Predictions of a model fitted to DFT for known or invented materials.

* single-layer GaSe on a Co(101̄0) electrode: ML-r²SCAN+rVV10 with HSE06 band edges (remark: this method failed a lab check) Schottky barrier Φn 0.76 eV
* monolayer WSe2 on AuIn2(111): ML-r²SCAN+rVV10 with HSE06 band edges (remark: this method failed a lab check) Schottky barrier Φn 0.74 eV